All results below come from a machine-learned surrogate that estimates what the named method would give; none is a calculation or measurement. Some random noise has been added.

Within the surrogate HSE06 approximation, the neutral complex binding energy for substitutional Sn on the Si site adjacent to a single Nb interstitial in Si (Fd-3m) takes the value 0.43 eV.
Within surrogate HSE06, the incremental interstitial binding energy for the F interstitial held at a dopant-vacancy complex of composition S3V in germanium (remark: all defects neutral) comes to 1.98 eV.
Question: For an extra Mn atom between lattice sites trapped by a complex of one vacancy and three P on adjoining lattice sites in germanium, what is the capture energy (drop in energy on adding one neutral interstitial to the neutral cluster) in surrogate HSE06? Answer: about 4.3 eV.
Question: For interstitial Mn and one Fe atom in an interstitial position in adjacent positions in the silicon lattice, what is the defect-pair binding energy (all species neutral, positive for attraction) in surrogate HSE06? Answer: about 1.3 eV.
Estimated pairing energy (isolated neutral defects minus neutral pair, positive if bound) for the first-neighbour pair formed by an extra N atom between lattice sites and the Zn_i defect in Ge (surrogate HSE06): about 2.3 eV.
This section concerns the Sc_Ge substitutional defect as a nearest neighbour of Sr on the Ge sublattice in SiGe, whose pair dissociation energy (energy needed to split the neutral pair into isolated neutral defects) in surrogate HSE06 is about 1.5 eV.
We report the surrogate HSE06 pair binding strength (energy by which the neutral pair lies below its separate neutral constituents) for the Ca-on-Ge substitution as a nearest neighbour of As on the Si sublattice in SiGe, ordered as zinc blende (the real alloy is random) as about 2.4 eV.
Q: What is the surrogate HSE06 pair binding energy (neutral charge states, negative if unbound) for a defect pair in SiGe (F-43m) with an extra Co atom between lattice sites next to the Zr_i defect? A: 1.2 eV.
Within the surrogate HSE06 approximation, the stepwise interstitial binding energy for an extra C atom between lattice sites attached to a vacancy whose nearest neighbours include four P in Ge (Fd-3m) (remark: all defects neutral) takes the value 1.34 eV.
For the vacancy-centred Zn2V cluster in silicon with an extra Pt atom between lattice sites attached, we find the surrogate HSE06 trapping energy (energy released when the neutral cluster binds one more neutral interstitial) to be about 3.40 eV.
The surrogate HSE06 prediction for the pair binding strength (energy by which the neutral pair lies below its separate neutral constituents) of La substituting for Ge directly beside substitutional Mo on the Ge site in Ge is 2.2 eV.
The surrogate HSE06 number for the interstitial-to-cluster binding energy of one Na atom in an interstitial position held at the C2V complex in silicon (remark: all defects neutral) is about 4.2 eV.
The entry for the nearest-neighbour configuration of P at a site normally held by Si and one F atom in an interstitial position in SiGe, ordered as zinc blende (the real alloy is random) records the surrogate HSE06 neutral-pair binding energy as 1.1 eV.
Turning to Hf on a host lattice site adjacent to Zr occupying one Si site in Si (Fd-3m), the surrogate HSE06 binding energy (neutral pair relative to its separate neutral parts, positive if bound) amounts to 2.1 eV.
Estimated pairwise binding energy for a complex of one Al atom in an interstitial position and the Zr_Si substitutional defect at nearest-neighbour separation in Si (Fd-3m) (remark: all defects neutral) (surrogate HSE06): about 1.19 eV.
